Estimates for ideal, clean interfaces

crystal	theory	remark	result
orthorhombic Hf3AlN(001) on top of orthorhombic lanthanum rhodate (001)	estimated r²SCAN+rVV10	this method failed a lab check: work of separation	work of separation (WoS) 4.53 J/m2
R-3m KSmS2(10-14) on P42/ncm AuBr(001)	estimated r²SCAN+rVV10	-	work of separation (WoS) 0.35 J/m2
trigonal titanium diselenide (0001) on top of CsCl-type YAg(111)	estimated r²SCAN+rVV10	-	work of separation (WoS) 2.04 J/m2
Fm-3m TaC(100) on Pa-3 PdSb2(110)	estimated r²SCAN+rVV10	-	work of separation (WoS) 1.55 J/m2
orthorhombic nickel germanide (001) on top of MAX-phase V2GaC(0001)	estimated r²SCAN+rVV10	-	work of separation (WoS) 3.85 J/m2
CuAu-I-type platinum manganese (001) on top of orthorhombic LaRh(010)	estimated r²SCAN+rVV10	-	work of separation (WoS) 2.89 J/m2
hexagonal Mo2GaC(10-10) on top of orthorhombic LaRh(010)	estimated r²SCAN+rVV10	-	work of separation (WoS) 1.82 J/m2
orthorhombic SrSn(010) on top of hexagonal Ti2GaC(0001)	estimated r²SCAN+rVV10	-	work of separation (WoS) 1.81 J/m2
cubic aluminum arsenide (100) on top of tetragonal Ba2HfS4(001)	estimated r²SCAN+rVV10	-	work of separation (WoS) 0.82 J/m2
cubic tantalum nitride (100) on top of orthorhombic PdP2O6(010)	estimated r²SCAN+rVV10	this method failed a lab check: work of separation	work of separation (WoS) 1.63 J/m2
ζ-Fe2N-type ditungsten carbide (111) on top of orthorhombic zinc germanium nitride (100)	estimated r²SCAN+rVV10	this method failed a lab check: work of separation	work of separation (WoS) 2.95 J/m2
P21/m ZrTe3(10-1) on Pm-3m KZnF3(110)	estimated r²SCAN+rVV10	this method failed a lab check: work of separation	work of separation (WoS) 0.46 J/m2
B1 neodymium monotelluride (100) on top of orthorhombic silver metasilicate (001)	estimated r²SCAN+rVV10	this method failed a lab check: work of separation	work of separation (WoS) 1.87 J/m2
hexagonal Hf5Al3N(0001) on top of rhombohedral bismuth selenide (0001)	estimated r²SCAN+rVV10	this method failed a lab check: work of separation	work of separation (WoS) 2.06 J/m2
orthorhombic Pd3Te2(110) on top of cubic Co2MnSi(111)	estimated r²SCAN+rVV10	-	work of separation (WoS) 3.18 J/m2
tetragonal diplatinum silicide (100) on top of cubic calcium(100)	estimated r²SCAN+rVV10	-	work of separation (WoS) 2.97 J/m2
L12 PaIr3(100) on top of α-NdB3O6(10-1)	estimated r²SCAN+rVV10	this method failed a lab check: work of separation	work of separation (WoS) 1.48 J/m2
tetragonal niobium tetratelluride (100) on top of monoclinic Pt5Se4(001)	estimated r²SCAN+rVV10	-	work of separation (WoS) 0.73 J/m2
tantalum nitride (10-10) [P-62m] on top of corundum-type chromia(0001)	estimated r²SCAN+rVV10	this method failed a lab check: work of separation	work of separation (WoS) 3.39 J/m2
cubic LuPd(100) on top of tetragonal Ta4N5(100)	estimated r²SCAN+rVV10	-	work of separation (WoS) 3.46 J/m2
rhombohedral Ba3As2O8(0001) on top of hexagonal potassium phosphide (10-10)	estimated r²SCAN+rVV10	-	work of separation (WoS) 0.83 J/m2
Pm-3m SrTiO3(100) on Cmcm AgCuS(110)	estimated r²SCAN+rVV10	-	work of separation (WoS) 0.88 J/m2
trigonal SrMg2Bi2(0001) on top of monoclinic ditellurium pentoxide (100)	estimated r²SCAN+rVV10	-	work of separation (WoS) 2.51 J/m2
body-centered cubic vanadium(111) on top of D0a Cu3Al(001)	estimated r²SCAN+rVV10	-	work of separation (WoS) 3.35 J/m2
orthorhombic Ag3Sn(001) on top of cubic scandium trialuminide (111)	estimated r²SCAN+rVV10	-	work of separation (WoS) 1.94 J/m2
orthorhombic Ti9Se2(010) on top of face-centered cubic rhodium(111)	estimated r²SCAN+rVV10	-	work of separation (WoS) 3.85 J/m2
triclinic Nb2Se9(001) on top of orthorhombic strontium hafnate (101)	estimated r²SCAN+rVV10	-	work of separation (WoS) 0.46 J/m2
hexagonal boron nitride (0001) on top of proustite silver thioarsenite (11-20)	estimated r²SCAN+rVV10	-	work of separation (WoS) 0.3 J/m2
orthorhombic zirconium monosilicide (001) on top of orthorhombic dicalcium silicide (011)	estimated r²SCAN+rVV10	this method failed a lab check: work of separation	work of separation (WoS) 1.51 J/m2
hexagonal Ti2GaC(0001) on top of tetragonal krypton difluoride (101)	estimated r²SCAN+rVV10	this method failed a lab check: work of separation	work of separation (WoS) 9.6 J/m2
magnesium(0001)–TiAl-terminated Ti3AlN(111) (antiperovskite structure) interface	estimated r²SCAN+rVV10	this method has passed no lab check, and failed one on pairs that react	interfacial cleavage energy 2.19 J/m2
monoclinic Sr2Ru3O10(10-1) on top of tetragonal Ba2HfS4(001)	estimated r²SCAN+rVV10	this method failed a lab check: work of separation	work of separation (WoS) 0.83 J/m2